Estimates for ideal, clean interfaces

[estimated r²SCAN+rVV10] cubic SrPd2(111) grown on tetragonal Cu2HgGeS4(103) (remark: this method failed a lab check: work of separation): work per unit area to separate the interface into two free surfaces = 1.9 J m⁻²
[estimated r²SCAN+rVV10] fcc Au(111) grown on fcc Pt(111): work per unit area to separate the interface into two free surfaces = 2.96 J m⁻²
[estimated r²SCAN+rVV10] Pm-3m RuAl(111) on Pm-3m VTc(100): work per unit area to separate the interface into two free surfaces = 5.87 J m⁻²
[estimated r²SCAN+rVV10] Rh(001) on HfGeO4(112) (scheelite structure) (remark: this method failed a lab check: a work of adhesion's change between two substrates): reversible work per unit area to separate the interface into two free surfaces = 2.11 J m⁻²
[estimated r²SCAN+rVV10] P63/mmc AuSn(10-10) on P-421c Pd4S(110): work per unit area to separate the interface into two free surfaces = 2.64 J m⁻²
[estimated r²SCAN+rVV10] trigonal Sc2C(01-11) grown on hexagonal Ru7B3(0001): work per unit area to separate the interface into two free surfaces = 4.24 J m⁻²
[estimated r²SCAN+rVV10] P63/mmc Cd(10-10) on R-3m CuRhO2(10-14) (remark: this method failed a lab check: work of separation): work per unit area to separate the interface into two free surfaces = 2.13 J m⁻²
[estimated r²SCAN+rVV10] cubic NdSe(100) grown on trigonal Li2CeP2(0001) (remark: this method failed a lab check: work of separation): work per unit area to separate the interface into two free surfaces = 0.78 J m⁻²
[estimated r²SCAN+rVV10] hexagonal Ti2InN(0001) grown on orthorhombic KO(111) (remark: this method failed a lab check: work of separation): work per unit area to separate the interface into two free surfaces = 0.47 J m⁻²
[estimated r²SCAN+rVV10] tetragonal Mo5Si3(110) grown on orthorhombic GaO2H(100) (remark: this method failed a lab check: work of separation): work per unit area to separate the interface into two free surfaces = 1.28 J m⁻²
[estimated r²SCAN+rVV10] tetragonal HgCdTe2(100) [zincblende (110)] grown on cubic TiCoSb(110): work per unit area to separate the interface into two free surfaces = 1.41 J m⁻²
[estimated r²SCAN+rVV10] Td-WTe2(001) grown on rhombohedral AgScO2(11-20) (remark: this method failed a lab check: work of separation): work per unit area to separate the interface into two free surfaces = 0.43 J m⁻²
[estimated r²SCAN+rVV10] orthorhombic AlGaN2(100) [wurtzite (11-20)] grown on cubic Ar(100): work per unit area to separate the interface into two free surfaces = 0.15 J m⁻²
[estimated r²SCAN+rVV10] rhombohedral ZnCO3(10-14) grown on hexagonal CdS(11-20): work per unit area to separate the interface into two free surfaces = 0.29 J m⁻²
[estimated r²SCAN+rVV10] hexagonal PdTe(10-10) grown on marcasite-type NiSb2(110): work per unit area to separate the interface into two free surfaces = 1.25 J m⁻²
[estimated r²SCAN+rVV10] Pm-3m YbIn(110) on Pnma Ni2Ge(100): work per unit area to separate the interface into two free surfaces = 2.67 J m⁻²
[estimated r²SCAN+rVV10] B2 PrMg(110) grown on orthorhombic Sb2S3(101) (remark: this method failed a lab check: work of separation): work per unit area to separate the interface into two free surfaces = 2.31 J m⁻²
[estimated r²SCAN+rVV10] Pm-3m Cu3Au(111) on P63/mmc CrSb(0001): work per unit area to separate the interface into two free surfaces = 2.31 J m⁻²
[estimated r²SCAN+rVV10] trigonal CaMg2As2(0001) grown on rhombohedral CdCN2(01-12): work per unit area to separate the interface into two free surfaces = 0.74 J m⁻²
[estimated r²SCAN+rVV10] Pm-3m Sc3InN(110) on I4/mmm TiGa3(101): work per unit area to separate the interface into two free surfaces = 2.44 J m⁻²
[estimated r²SCAN+rVV10] cubic Ir(100) grown on hexagonal WC(10-11): work per unit area to separate the interface into two free surfaces = 6.05 J m⁻²
[estimated r²SCAN+rVV10] cubic LuMg(110) grown on CsCl-type NdHg(110): work per unit area to separate the interface into two free surfaces = 2.21 J m⁻²
[estimated r²SCAN+rVV10] trigonal IrGe4(0001) grown on zircon-type NbBO4(100) (remark: this method failed a lab check: work of separation): work per unit area to separate the interface into two free surfaces = 1.02 J m⁻²
[estimated r²SCAN+rVV10] hexagonal LaZn5(0001) grown on cubic Ca3SnO(110) (remark: this method failed a lab check: work of separation): work per unit area to separate the interface into two free surfaces = 1.6 J m⁻²
[estimated r²SCAN+rVV10] cubic Pd13Te3(100) grown on bcc Cs(110): work per unit area to separate the interface into two free surfaces = 1.24 J m⁻²
[estimated r²SCAN+rVV10] cubic LaRh2(100) grown on cubic TbHg(110): work per unit area to separate the interface into two free surfaces = 2.9 J m⁻²
[estimated r²SCAN+rVV10] tetragonal TiAl3(112) grown on HfO2(011) (Pbca) (remark: this method failed a lab check: work of separation): work per unit area to separate the interface into two free surfaces = 1.46 J m⁻²
[estimated r²SCAN+rVV10] Cmcm VB(001) on F-43m InP(110) (remark: this method failed a lab check: work of separation): work per unit area to separate the interface into two free surfaces = 2.41 J m⁻²
[estimated r²SCAN+rVV10] fcc Co(111) grown on trigonal BaMg2As2(10-11) (remark: this method failed a lab check: work of separation): work per unit area to separate the interface into two free surfaces = 1.37 J m⁻²
[estimated r²SCAN+rVV10] rhombohedral CaSnF6(01-12) grown on cubic CsAu(110): work per unit area to separate the interface into two free surfaces = 0.49 J m⁻²
[estimated r²SCAN+rVV10] orthorhombic ZrGe2(021) grown on cubic RuAl(111): work per unit area to separate the interface into two free surfaces = 4.31 J m⁻²
[estimated r²SCAN+rVV10] half-Heusler ZrCoBi(100) grown on cubic CaSe(100): work per unit area to separate the interface into two free surfaces = 1.53 J m⁻²